The following values are all machine-learning estimates of the named functional's results, rather than calculations or measurements. Some random noise has been added.

Within the surrogate r2SCAN approximation, the bulk-to-interface transfer energy (dopant energy at the best interface site minus that in the semiconductor) for the ZrMo2/Si(111) heterointerface hosting one S atom in an interstitial position (remark: an idealized interface) takes the value -2.2 eV.
The surrogate r2SCAN result for the segregation energy of Cu at an interstitial site at the junction of Cd and Si(111) (remark: an idealized interface) is -1.3 eV.
In surrogate r2SCAN, the minimum segregation energy (interface minus semiconductor interior, at the most favourable site) associated with an interstitial Pd atom at an interface site in the Mo/Ge(001) stack (remark: an idealized interface) is -1.54 eV.
The predicted segregation energy (dopant energy at the best interface site minus that inside the semiconductor) for one Pt atom in an interstitial position in the interfacial region of Nb3Rh (relaxed from COD 1538197)/Si(001) (remark: an idealized interface), using surrogate r2SCAN, is -1.9 eV.
If you need the interface segregation energy (lowest-energy interface site minus semiconductor bulk site) for In occupying one Si site placed at the WGe2 (MoSi2 type)-on-Si(111) interface (remark: an idealized interface), surrogate r2SCAN gives -1.4 eV.
Within surrogate r2SCAN, the interface segregation energy (lowest-energy interface site minus semiconductor bulk site) for interstitial Mn at the interface of ScIr on Si(111) (remark: an idealized interface) comes to -2.31 eV.
This section concerns the Be-on-Si substitution sitting between the LaSi (FeB type) film and the SiGe(001) surface (remark: an idealized interface), whose dopant segregation energy (positive if the dopant prefers the semiconductor interior to every interface site) in surrogate r2SCAN is -1.19 eV.
According to surrogate r2SCAN, the interface segregation energy (referenced to the dopant inside the semiconductor, negative if the best interface site attracts it) for an extra Hf atom between lattice sites located at the Si(001)/amorphous Al0.6Nd0.4O1.5 boundary (remark: an idealized interface; a learned potential made the glass) equals about -2.42 eV.
